Surrogate-model predictions

{"formula": "P2₁/m Ta₂Se₃(10-1)/Pnnm PtGe₂(110) interface", "xc": "estimated r2SCAN+rVV10", "ideal work of separation [J/m^2]": 0.64}
{"formula": "Ag(111) coating on PdSi(111)", "xc": "estimated r2SCAN+rVV10", "remark": "this method has passed no lab check, and failed one on pairs that react", "ideal work of separation [J/m^2]": 2.06}
{"formula": "R-3m HgIn(01-12)/Pnma Ru₄Si₃(001) interface", "xc": "estimated r2SCAN+rVV10", "ideal work of separation [J/m^2]": 2.08}
{"formula": "Pm-3m SrTiO3(110) on R3m InGaZnO4(11-20)", "xc": "estimated r2SCAN+rVV10", "ideal work of separation [J/m^2]": 1.06}
{"formula": "P2₁/c Ca₃WO₆(001)/P6₃mc InN(10-10) interface", "xc": "estimated r2SCAN+rVV10", "ideal work of separation [J/m^2]": 1.55}
{"formula": "Pbcn Rh₂S₃(100)/Pnma MoO₃(100) interface", "xc": "estimated r2SCAN+rVV10", "ideal work of separation [J/m^2]": 0.3}
{"formula": "F-43m NbRuSb(110) on I-42m Cu2CdGeTe4(110)", "xc": "estimated r2SCAN+rVV10", "ideal work of separation [J/m^2]": 1.57}
{"formula": "R-3m SrNiF₆(11-20)/Fm-3m MgO(100) interface", "xc": "estimated r2SCAN+rVV10", "ideal work of separation [J/m^2]": 1.03}
{"formula": "P4/mmm FePt(101)/F-43m GaP(100) interface", "xc": "estimated r2SCAN+rVV10", "remark": "this method failed a lab check: work of separation", "ideal work of separation [J/m^2]": 2.44}
{"formula": "Fd-3m LuIr2(111) on Fm-3m YH2(110)", "xc": "estimated r2SCAN+rVV10", "ideal work of separation [J/m^2]": 2.63}
{"formula": "Ce(001) coating on Sc₂O₃(110)", "xc": "estimated r2SCAN+rVV10", "remark": "this method failed a lab check: a work of adhesion's change between two substrates", "ideal work of separation [J/m^2]": 1.41}
{"formula": "Pm-3m ErMg(111)/I4/mmm NbPd₃(001) interface", "xc": "estimated r2SCAN+rVV10", "ideal work of separation [J/m^2]": 3.63}
{"formula": "P-62m Pd2Si(10-10) on P63/m Nb3S4(10-10)", "xc": "estimated r2SCAN+rVV10", "ideal work of separation [J/m^2]": 1.83}
{"formula": "I4/mcm Ta₅Si₃(110)/Pnma ScAlO₃(001) interface", "xc": "estimated r2SCAN+rVV10", "remark": "this method failed a lab check: work of separation", "ideal work of separation [J/m^2]": 2.04}
{"formula": "Pm-3m SmRh(110) on P63/mmc MnBi(10-10)", "xc": "estimated r2SCAN+rVV10", "ideal work of separation [J/m^2]": 1.87}
{"formula": "Pm-3n V₃Sb(110)/Fm-3m Ir(110) interface", "xc": "estimated r2SCAN+rVV10", "ideal work of separation [J/m^2]": 7.52}
{"formula": "P4/nmm NaMgAs(101)/P6₃/mmc MoTe₂(0001) interface", "xc": "estimated r2SCAN+rVV10", "ideal work of separation [J/m^2]": 0.36}
{"formula": "Bi(0001) coating on Sc₂Si₂O₇(110)", "xc": "estimated r2SCAN+rVV10", "remark": "this method failed a lab check: a work of adhesion's change between two substrates", "ideal work of separation [J/m^2]": 0.27}
{"formula": "Im-3m Ta(111)/Cmcm NiB(111) interface", "xc": "estimated r2SCAN+rVV10", "ideal work of separation [J/m^2]": 4.87}
{"formula": "Fm-3m Rh(110)/I-42d CuBS₂(101) interface", "xc": "estimated r2SCAN+rVV10", "remark": "this method failed a lab check: work of separation", "ideal work of separation [J/m^2]": 2.35}
{"formula": "P-3m1 Nd₂O₂Se(0001)/F-43m AlAs(110) interface", "xc": "estimated r2SCAN+rVV10", "ideal work of separation [J/m^2]": 0.83}
{"formula": "Im-3m W(100)/Pnma Ca₂GeO₄(100) interface", "xc": "estimated r2SCAN+rVV10", "remark": "this method failed a lab check: work of separation", "ideal work of separation [J/m^2]": 1.22}
{"formula": "Pm-3m NbO(100)/Pnma BaCu₂Se₂(100) interface", "xc": "estimated r2SCAN+rVV10", "remark": "this method failed a lab check: work of separation", "ideal work of separation [J/m^2]": 2.7}
{"formula": "Fm-3m ScSe(100)/Fd-3m YIr₂(100) interface", "xc": "estimated r2SCAN+rVV10", "ideal work of separation [J/m^2]": 2.35}
{"formula": "Im-3m Li(111)/Im-3m V(111) interface", "xc": "estimated r2SCAN+rVV10", "ideal work of separation [J/m^2]": 2.09}
{"formula": "P6₃/mmc VP(10-10)/Pm-3m YbPd(110) interface", "xc": "estimated r2SCAN+rVV10", "ideal work of separation [J/m^2]": 2.15}
{"formula": "Pm-3m ScPt(111) on Cmc21 ZrGeTe4(010)", "xc": "estimated r2SCAN+rVV10", "remark": "this method failed a lab check: work of separation", "ideal work of separation [J/m^2]": 1.52}
{"formula": "Pm-3m TmTl(111)/Fd-3m LuIr₂(111) interface", "xc": "estimated r2SCAN+rVV10", "ideal work of separation [J/m^2]": 3.97}
{"formula": "In(101) coating on B-ended Ta₂B(001)", "xc": "estimated r2SCAN+rVV10", "remark": "this method has passed no lab check, and failed one on pairs that react", "ideal work of separation [J/m^2]": 2.11}
{"formula": "Fm-3m GdSb(100)/R32 Ni₃S₂(10-11) interface", "xc": "estimated r2SCAN+rVV10", "ideal work of separation [J/m^2]": 1.55}
{"formula": "Pm-3m YZn(110)/Pm-3m Ti₃InN(100) interface", "xc": "estimated r2SCAN+rVV10", "ideal work of separation [J/m^2]": 2.44}
{"formula": "Im-3m Cr(100) on Pnma SrIn2O4(100)", "xc": "estimated r2SCAN+rVV10", "remark": "this method failed a lab check: work of separation", "ideal work of separation [J/m^2]": 2.82}